NbY3O7 in P-1 was studied in ML-r2SCAN, where its mean linear thermal expansion at 300 K equals 7.0 ppm/K.
Within ML-r²SCAN, quasi-harmonic to first order, PdAs2O6 in P-31m is found to have a mean linear thermal expansion at 300 K by r2SCAN of 6.4 10⁻⁶/K.